Machine-learning estimates, not calculations

Q: What does estimated r2SCAN+rVV10 give for a film of CuPd(110) on Mo-terminated A15-structured Mo₃Si(110) (remark: this method has passed no lab check, and failed one on pairs that react)?
A: The work of separation is 4.14 J/m².